Predictions of a model fitted to DFT.

## Fe (110) contact to 1L-PbI2
ML-r2SCAN+rVV10 with HSE06 band edges results
remark: this method failed a lab check
electron Schottky barrier: 0.7 eV

## Ir (111) contact to 1L-phosphorene
ML-r2SCAN+rVV10 with HSE06 band edges results
remark: this method failed a lab check
electron Schottky barrier: 0.4 eV

## Ta (111) contact to 1L-MoTe2
ML-r2SCAN+rVV10 with HSE06 band edges results
remark: this method failed a lab check
electron Schottky barrier: 0.6 eV

## monolayer ZrSe2 on Tl(0001)
ML-r2SCAN+rVV10 with HSE06 band edges results
remark: this method failed a lab check
electron Schottky barrier: 0.2 eV

## Sc (0001) contact to 1L-SnSe2
ML-r2SCAN+rVV10 with HSE06 band edges results
remark: this method failed a lab check
electron Schottky barrier: 0.4 eV

## Zn (10-10) contact to 1L-MoSe2
ML-r2SCAN+rVV10 with HSE06 band edges results
remark: this method failed a lab check
electron Schottky barrier: 0.7 eV

## ZrC (100) contact to 1L-SnO
ML-r2SCAN+rVV10 with HSE06 band edges results
remark: this method failed a lab check
electron Schottky barrier: 1.8 eV

## Sc (0001) contact to 1L-ZrS3
ML-r2SCAN+rVV10 with HSE06 band edges results
remark: this method failed a lab check
electron Schottky barrier: -0.1 eV

## Pt (100) contact to 1L-HfSe2
ML-r2SCAN+rVV10 with HSE06 band edges results
remark: this method failed a lab check
electron Schottky barrier: 0.5 eV

## Pt (100) contact to 1L-SnS2
ML-r2SCAN+rVV10 with HSE06 band edges results
remark: this method failed a lab check
electron Schottky barrier: 0.4 eV

## monolayer GaSe on Y(0001)
ML-r2SCAN+rVV10 with HSE06 band edges results
remark: this method failed a lab check
electron Schottky barrier: 1.6 eV

## Ag (110) contact to 1L-PtSe2
ML-r2SCAN+rVV10 with HSE06 band edges results
remark: this method failed a lab check
electron Schottky barrier: 0.7 eV